Estimates, from a fitted model

For each compound: ML-estimated mean atomic volume [Å³]; ML-estimated formation enthalpy [eV/atom]
monoclinic C6Cl7O6SbV2 (P21/c): 21 -0.95
BiCrO4Pb: 14.7 -1.62
BCl5H3HfNSi: 20 -1.15
EuNiC (Pnma): 16.2 -0.28
Cs2Mg2O14Te3Ti: 14.7 -2.02
B4Os4Sm: 12.5 -0.38
Co0.3Fe0.7S0.89: 15.1 -0.54
MgCuWCl2O3: 17.8 -1.90
H4Mn2O6Zn: 8.8 -1.53
B2MgO5Sr: 11.2 -3.05
Lu2MgSO6: 12.4 -3.00
K2NaGdCl6: 28 -2.41
Au2Cl6Te7: 29 -0.38
CuDy3PtSe7: 23 -1.41
KMn2Te2: 30 -0.73
Sr2OF2: 16.8 -3.76